Estimates for ideal, clean interfaces

Fm-3m PtIn2(110) on Fm-3m Ir2P(110) / ML-predicted r2SCAN+rVV10 / work of interfacial separation: 2.6 J/m2
NbGe2(0001)/PdCoO2(01-15) interface / ML-predicted r2SCAN+rVV10 / work of interfacial separation: 3 J/m2
Ir2P(110)/CaS(100) interface / ML-predicted r2SCAN+rVV10 (remark: this method failed a lab check: work of separation) / work of interfacial separation: 1.1 J/m2
Cu(001) on Mo2C(101) (ζ-Fe2N structure) / ML-predicted r2SCAN+rVV10 (remark: this method has passed no lab check, and failed one on pairs that react) / work of separation (WoS): 3.2 J/m2
NbP(101)/ZnAl2O4(111) interface / ML-predicted r2SCAN+rVV10 (remark: this method failed a lab check: work of separation) / work of interfacial separation: 1.9 J/m2
Cmcm ZrSi2(010) on Pa-3 PdAs2(100) / ML-predicted r2SCAN+rVV10 / work of interfacial separation: 2.6 J/m2
Pm-3n V3Sb(110) on P3121 BiPO4(10-10) / ML-predicted r2SCAN+rVV10 (remark: this method failed a lab check: work of separation) / work of interfacial separation: 2.6 J/m2
RbAu(110)/LaGaO3(100) interface / ML-predicted r2SCAN+rVV10 / work of interfacial separation: 0.7 J/m2
BaHI(001)/HfS3(001) interface / ML-predicted r2SCAN+rVV10 / work of interfacial separation: 0.2 J/m2
ZnIn2Te4(100)/Cu3TaTe4(100) interface / ML-predicted r2SCAN+rVV10 / work of interfacial separation: 0.6 J/m2
Ba3W2O9(01-12)/Ca2Nb2O7(110) interface / ML-predicted r2SCAN+rVV10 / work of interfacial separation: 1 J/m2
Ti-terminated TiB2(0001) covered by Pt(111) / ML-predicted r2SCAN+rVV10 (remark: this method has passed no lab check, and failed one on pairs that react) / work of separation (WoS): 6.4 J/m2
BiTi8O7(010)/Li2PdO2(001) interface / ML-predicted r2SCAN+rVV10 (remark: this method failed a lab check: work of separation) / work of interfacial separation: 1.6 J/m2
BiScO3(010)/NdScO3(001) interface / ML-predicted r2SCAN+rVV10 / work of interfacial separation: 2.7 J/m2
CrB4(101)/Au(100) interface / ML-predicted r2SCAN+rVV10 / work of interfacial separation: 2.9 J/m2
TiN(001) covered by Ca(001) / ML-predicted r2SCAN+rVV10 (remark: this method has passed no lab check, and failed one on pairs that react) / work of separation (WoS): 1.1 J/m2
R3m BaTiO3(11-20) on Pm-3m Mg3NF3(100) / ML-predicted r2SCAN+rVV10 / work of interfacial separation: 0.8 J/m2